Estimates, from a fitted model

For the model, InAs₀.₁₂P₀.₈₈ [F-43m] gets an ML-estimated band gap of 1.5 eV.